Surrogate-model predictions

Task: estimate the ML-predicted HSE06 result for a nearest-neighbor pair of Be at a C site and Al in place of one Si atom in 4H-SiC.
Answer: binding energy (positive if they attract) (Al_Si(-1) + Be_C(+1) → Al_Si–Be_C(0)) 1.11 eV

Q: What does estimated HSE06 give for a complex of substitutional C on the B site and Cl at an interstitial site at nearest-neighbour separation in cubic BN (remark: shallow levels aren't counted)?
A: The position of the +2/+1 level above the VBM is 2.47 eV.

Task: estimate the surrogate HSE06 result for the nearest-neighbour configuration of F occupying one N site and interstitial Li in wurtzite GaN (space group P63mc).
Answer: binding energy associated with F_N(+2) + Li_i(+1) → F_N–Li_i(+3) -1.01 eV

Task: estimate the estimated HSE06 result for a complex of Al on the Si site and interstitial Be in diamond cubic Si (space group Fd-3m) (remark: shallow levels aren't counted).
Answer: +1/-1 level below the conduction band minimum 0.05 eV

Q: What does ML-HSE06 give for the Zr_Cu-Be_i complex in cuprite Cu2O?
A: The complex binding energy, Zr_Cu(+1) + Be_i(+1) → Zr_Cu–Be_i(+2) is -0.35 eV.

Q: What does ML-predicted r2SCAN give for interstitial He in the 0 charge state in ZrO2 (tetragonal)?
A: The activation energy for migration is 1.18 eV.

Q: What does ML-HSE06 give for the V_O-Cl_i complex in fluorite CeO2?
A: The charge-conserving binding energy for v_O(+1) + Cl_i(-1) → v_O–Cl_i(0) is 1.24 eV.

Q: What does surrogate HSE06 give for a complex of an As_O substitution and an extra, interstitial lithium atom in monoclinic HfO2?
A: The binding energy (positive if they attract) (As_O(+5) + Li_i(+1) → As_O–Li_i(+6)) is -0.66 eV.

Q: What does ML-predicted r2SCAN give for interstitially diffusing Ge [0] in LiTaO3 (rhombohedral)?
A: The migration barrier is 0.84 eV.

Q: What does ML-predicted HSE06 give for the nearest-neighbour configuration of Fe on the Ti sublattice and one Al atom in place of a host Ti atom in tetragonal SrTiO3?
A: The energy gain upon Al_Ti(-1) + Fe_Ti(+1) → Al_Ti–Fe_Ti(0) is 0.07 eV.

Q: What does ML-HSE06 give for Zn occupying one Ga site next to the Te_As substitutional defect in CuAu-I ordered InGaAs2 (space group P-4m2) (an ordered alloy)?
A: The fixed-charge binding energy for Te_As(+1) + Zn_Ga(-1) → Te_As–Zn_Ga(0) is 0.44 eV.

Task: estimate the ML-HSE06 result for a single O interstitial in the first coordination shell of the Cl_i defect in α-Al2O3 (remark: shallow levels aren't counted).
Answer: thermodynamic +1/0 level above the valence band 3.11 eV

Task: estimate the surrogate HSE06 result for Ti on Mg's site next to interstitial Cu in rock-salt MgO.
Answer: energy released by the reaction Ti_Mg(0) + Cu_i(0) → Ti_Mg–Cu_i(0) 0.83 eV

Q: What does ML-HSE06 give for Sc atom at an interstitial site in charge state +3 in zircon, ZrSiO4?
A: The long-range migration barrier is 0.55 eV.

Q: What does ML-HSE06 give for the Ti_Si substitutional defect immediately neighbouring one Sn atom in place of a host Si atom in β-Si3N4 (space group P63/m)?
A: The equilibrium binding energy at the valence band's top is -0.02 eV.

Task: estimate the ML-predicted r2SCAN result for N_i in charge state 0 in CdTe (space group F-43m) (zinc-blende).
Answer: long-range migration barrier 0.81 eV

Q: What does ML-estimated HSE06 give for As migration by the interstitial mechanism in CaF2 (space group Fm-3m) (fluorite-type, charge +1)?
A: The migration barrier is 1.22 eV.

Q: What does ML-estimated HSE06 give for Lu on the Al sublattice paired with B on the Al sublattice at nearest-neighbour distance in 2H-AlN?
A: The E_B (neutral) is 0.31 eV.

Q: What does ML-predicted HSE06 give for the Y_Si substitutional defect in the first coordination shell of the Hf-on-Si substitution in α-quartz SiO2 (space group P3221)?
A: The defect-pair binding energy for Hf_Si(0) + Y_Si(-1) → Hf_Si–Y_Si(-1) is -0.07 eV.

Task: estimate the estimated HSE06 result for Si at a site normally held by Y with the Sb-on-Y substitution as its nearest neighbour in C-type Y2O3.
Answer: energy gain upon Sb_Y(0) + Si_Y(-1) → Sb_Y–Si_Y(-1) 1.05 eV

Q: What does ML-HSE06 give for an extra Co atom between lattice sites and a single W atom replacing Al side by side in rhombohedral perovskite LaAlO3?
A: The energy lowering upon pairing, W_Al(+1) + Co_i(+1) → W_Al–Co_i(+2) is 0.2 eV.

Q: What does ML-estimated HSE06 give for As on Ga's site next to Ti on Ga's site in zinc-blende GaAs?
A: The association energy for As_Ga(+1) + Ti_Ga(+1) → As_Ga–Ti_Ga(+2) is -0.11 eV.

Q: What does surrogate HSE06 give for the La_B-Se_As complex in cubic BAs?
A: The energy gain upon La_B(0) + Se_As(-1) → La_B–Se_As(-1) is 0.65 eV.

Q: What does surrogate HSE06 give for the nearest-neighbour pair of one O atom in an interstitial position and an extra F atom between lattice sites in zinc-blende SiGe (space group F-43m) (an ordered alloy)?
A: The binding energy of the neutral pair is 0.48 eV.